Estimates, from a fitted model

# ML-estimated atomic volume [Å³]; ML-estimated Debye temperature [kelvins]; ML-estimated ΔH_f [eV/atom]; ML-estimated shear modulus [GPa]; ML-estimated bulk modulus K [GPa]
Ce5CoSe3: 26.2 210 -1.46 27.1 57
Sc2Pb: 23.6 260 -0.59 40.1 69
LuCo5: 13.61 340 -0.18 59 140
TbGePd: 19.23 280 -1.03 53 110
PrGd2Zr2ScO10: 13.57 470 -3.81 79 150
Sr0.5Y2Zr3Au0.5 (space group #62): 26.8 220 -0.19 27.4 61
Rb3CoC6S6: 23.0 200 -0.34 8.4 18
SrP2Cu2: 17.07 340 -0.66 45.5 80
KSiPO5: 12.49 570 -2.82 48.2 76
H2O5VY: 10.89 440 -2.43 35.9 77
Ca2C(OBr)2: 20.4 230 -2.34 14.0 30
BaPtO3: 14.78 260 -1.79 32.8 90
Rb2HgC4As4: 29.1 120 0.38 5.5 14
Cu2Si2Pb7Mo4O26: 14.42 280 -1.81 27.8 59
Sr2GdNiO6: 13.11 420 -2.58 61 130
RbRh2In2: 24.5 190 -0.28 23.1 48
Cs3Cd2Cl9: 30.3 150 -1.69 7.7 15
Ca2GaNbO6: 11.49 550 -3.03 82 170
InSb2ISe4: 28.8 160 -0.36 13.5 27
Rb3NaIr2O9: 16.03 250 -1.24 21.4 43
CaLaCrO4: 12.67 520 -3.21 85 140
TlInI4: 42.3 99 -0.64 6.2 12
NaGd(Te2O5)2: 15.96 270 -1.72 25.4 46
Rb2FeH12S2O14: 11.20 310 -1.38 10.9 26
In5Ir4: 18.17 240 -0.25 59 170
Se4V5: 16.35 330 -0.80 49.5 80
NaBrMg5Ta2O10: 12.38 470 -2.95 59 110
ErMn: 21.4 230 -0.06 33.0 61
Ti3As3O: 17.25 340 -1.33 46.8 90
Rb2NaVO4: 17.67 280 -2.34 16.0 38
CeGe4Au: 20.6 250 -0.45 36.1 80
LiCrF6: 11.99 320 -2.56 16.6 16